{"formula": "Tb0.9Nd0.1O1.09N0.27/GaN heterojunction", "xc": "ML-r²SCAN with hybrid band edges", "remark": "a learned potential made the glass; this method failed a lab check; 4f levels left out", "conduction band offset (insulator relative to the semiconductor) [eV]": 0.96}
{"formula": "B0.7Ti0.3O1.2N0.3/4H-SiC heterojunction", "xc": "ML-r²SCAN with hybrid band edges", "remark": "a learned potential made the glass; this method failed a lab check", "conduction band offset (insulator relative to the semiconductor) [eV]": 0.75}
{"formula": "Dy0.6Ga0.4O1.5/MoTe2 monolayer heterojunction", "xc": "ML-r²SCAN with hybrid band edges", "remark": "a learned potential made the glass; this method failed a lab check; 4f levels left out", "conduction band offset (insulator relative to the semiconductor) [eV]": 1.85}
{"formula": "Ta0.6Ti0.4O1.9/Si heterojunction", "xc": "ML-r²SCAN with hybrid band edges", "remark": "a learned potential made the glass; this method failed a lab check", "conduction band offset (insulator relative to the semiconductor) [eV]": 0.39}
{"formula": "Si0.4Sn0.6O2/InGaP2 heterojunction", "xc": "ML-r²SCAN with hybrid band edges", "remark": "a learned potential made the glass; this method failed a lab check", "conduction band offset (insulator relative to the semiconductor) [eV]": -0.07}
{"formula": "Dy0.8Al0.2O1.09N0.27/MoTe2 monolayer heterojunction", "xc": "ML-r²SCAN with hybrid band edges", "remark": "a learned potential made the glass; this method failed a lab check; 4f levels left out", "conduction band offset (insulator relative to the semiconductor) [eV]": 2.45}
{"formula": "Hf0.9P0.1O2.05/Si heterojunction", "xc": "ML-r²SCAN with hybrid band edges", "remark": "a learned potential made the glass; this method failed a lab check", "conduction band offset (insulator relative to the semiconductor) [eV]": 1.71}
{"formula": "amorphous TaYO4 on GaN", "xc": "ML-r²SCAN with hybrid band edges", "remark": "a learned potential made the glass; this method failed a lab check", "conduction band offset (insulator relative to the semiconductor) [eV]": 1.57}
{"formula": "Hf0.2Ti0.8O2/MoS2 monolayer heterojunction", "xc": "ML-r²SCAN with hybrid band edges", "remark": "a learned potential made the glass; this method failed a lab check", "conduction band offset (insulator relative to the semiconductor) [eV]": 0.64}
{"formula": "Al0.6P0.4O1.9/GaSb heterojunction", "xc": "ML-r²SCAN with hybrid band edges", "remark": "a learned potential made the glass; this method failed a lab check", "conduction band offset (insulator relative to the semiconductor) [eV]": 3.55}
{"formula": "Ti0.7B0.3O1.59N0.18/Ge heterojunction", "xc": "ML-r²SCAN with hybrid band edges", "remark": "a learned potential made the glass; this method failed a lab check", "conduction band offset (insulator relative to the semiconductor) [eV]": 1.26}
{"formula": "Hf0.8Si0.2O1.71N0.19/WSe2 monolayer heterojunction", "xc": "ML-r²SCAN with hybrid band edges", "remark": "a learned potential made the glass; this method failed a lab check", "conduction band offset (insulator relative to the semiconductor) [eV]": 1.48}
{"formula": "amorphous Ca0.9B0.1O1.05 on 4H-SiC", "xc": "ML-r²SCAN with hybrid band edges", "remark": "a learned potential made the glass; this method failed a lab check", "conduction band offset (insulator relative to the semiconductor) [eV]": -0.45}
{"formula": "Mg0.9Ge0.1O1.1/Si heterojunction", "xc": "ML-r²SCAN with hybrid band edges", "remark": "a learned potential made the glass; this method failed a lab check", "conduction band offset (insulator relative to the semiconductor) [eV]": 1.21}
{"formula": "amorphous Al0.8Tm0.2O0.91N0.39 on GaN", "xc": "ML-r²SCAN with hybrid band edges", "remark": "a learned potential made the glass; this method failed a lab check; 4f levels left out", "conduction band offset (insulator relative to the semiconductor) [eV]": 1.74}
{"formula": "amorphous AlN on Si", "xc": "ML-r²SCAN with hybrid band edges", "remark": "a learned potential made the glass; this method failed a lab check", "conduction band offset (insulator relative to the semiconductor) [eV]": 0.88}
{"formula": "Lu0.6Tm0.4O1.5/GaN heterojunction", "xc": "ML-r²SCAN with hybrid band edges", "remark": "a learned potential made the glass; this method failed a lab check; 4f levels left out", "conduction band offset (insulator relative to the semiconductor) [eV]": 1.33}
{"formula": "N2O5/GaN heterojunction", "xc": "ML-r²SCAN with hybrid band edges", "remark": "a learned potential made the glass; this method failed a lab check", "conduction band offset (insulator relative to the semiconductor) [eV]": 2.66}
{"formula": "Ti0.9Ta0.1O1.76N0.2/MoSe2 monolayer heterojunction", "xc": "ML-r²SCAN with hybrid band edges", "remark": "a learned potential made the glass; this method failed a lab check", "conduction band offset (insulator relative to the semiconductor) [eV]": -0.01}
{"formula": "Ge0.2Hf0.8O2/Si3Ge heterojunction", "xc": "ML-r²SCAN with hybrid band edges", "remark": "a learned potential made the glass; this method failed a lab check", "conduction band offset (insulator relative to the semiconductor) [eV]": 1.73}
{"formula": "Ti0.8Al0.2O1.9/GaN heterojunction", "xc": "ML-r²SCAN with hybrid band edges", "remark": "a learned potential made the glass; this method failed a lab check", "conduction band offset (insulator relative to the semiconductor) [eV]": 0.81}
{"formula": "La0.6Er0.4O1.5/GaN heterojunction", "xc": "ML-r²SCAN with hybrid band edges", "remark": "a learned potential made the glass; this method failed a lab check; 4f levels left out", "conduction band offset (insulator relative to the semiconductor) [eV]": 1.59}
{"formula": "Sn0.3Si0.7O2/GaAs heterojunction", "xc": "ML-r²SCAN with hybrid band edges", "remark": "a learned potential made the glass; this method failed a lab check", "conduction band offset (insulator relative to the semiconductor) [eV]": 1.25}
{"formula": "amorphous InYO3 on monolayer MoTe2", "xc": "ML-r²SCAN with hybrid band edges", "remark": "a learned potential made the glass; this method failed a lab check", "conduction band offset (insulator relative to the semiconductor) [eV]": 0.72}
{"formula": "Zr0.8Pr0.2O1.9/GaN heterojunction", "xc": "ML-r²SCAN with hybrid band edges", "remark": "a learned potential made the glass; this method failed a lab check; 4f levels left out", "conduction band offset (insulator relative to the semiconductor) [eV]": 1.43}
{"formula": "MgTiO3/InSb heterojunction", "xc": "ML-r²SCAN with hybrid band edges", "remark": "a learned potential made the glass; this method failed a lab check", "conduction band offset (insulator relative to the semiconductor) [eV]": 2.38}
{"formula": "AlNdO3/InAs heterojunction", "xc": "ML-r²SCAN with hybrid band edges", "remark": "a learned potential made the glass; this method failed a lab check; 4f levels left out", "conduction band offset (insulator relative to the semiconductor) [eV]": 3.46}
{"formula": "Hf0.9Al0.1O1.95/4H-SiC heterojunction", "xc": "ML-r²SCAN with hybrid band edges", "remark": "a learned potential made the glass; this method failed a lab check", "conduction band offset (insulator relative to the semiconductor) [eV]": 0.94}
{"formula": "Ga0.6Ti0.4O1.03N0.44/4H-SiC heterojunction", "xc": "ML-r²SCAN with hybrid band edges", "remark": "a learned potential made the glass; this method failed a lab check", "conduction band offset (insulator relative to the semiconductor) [eV]": -0.37}
{"formula": "LaSmO3/GaN heterojunction", "xc": "ML-r²SCAN with hybrid band edges", "remark": "a learned potential made the glass; this method failed a lab check; 4f levels left out", "conduction band offset (insulator relative to the semiconductor) [eV]": 1.49}
{"formula": "Sn0.6Sc0.4O1.8/4H-SiC heterojunction", "xc": "ML-r²SCAN with hybrid band edges", "remark": "a learned potential made the glass; this method failed a lab check", "conduction band offset (insulator relative to the semiconductor) [eV]": -1.16}
{"formula": "Si0.6Sc0.4O1.8/MoS2 monolayer heterojunction", "xc": "ML-r²SCAN with hybrid band edges", "remark": "a learned potential made the glass; this method failed a lab check", "conduction band offset (insulator relative to the semiconductor) [eV]": 2.70}